In place of calculations or measurements, all entries below give a machine-learned model's estimate of what the named method would yield. Some random noise has been added.

The ML-predicted HSE06 result for the capture energy (drop in energy on adding one neutral interstitial to the neutral cluster) of diamond-cubic germanium (Fd-3m) containing interstitial Zr attached to the Zn4V cluster is 2.0 eV.
The ML-predicted HSE06 prediction for the association energy (neutral pair from neutral constituents, energy cost of separating the pair) of nickel replacing germanium adjacent to aluminum replacing germanium (NiGe–AlGe) in zinc-blende Si<sub>0.5</sub>Ge<sub>0.5</sub> (ordered arrangement of the alloy atoms) is -0.14 eV.
At the ML-predicted HSE06 level, the binding energy (neutral pair from neutral constituents, positive = bound) for Sb on Si's site next to interstitial Al in diamond cubic Si (Fd-3m) is -0.11 eV.
Note that the ML-predicted HSE06 interstitial trapping energy (energy before capture minus energy after, neutral charge states throughout) for interstitial Hf attached to a monovacancy with four Bi substituted in its first shell in α-Ge is about 1.2 eV.
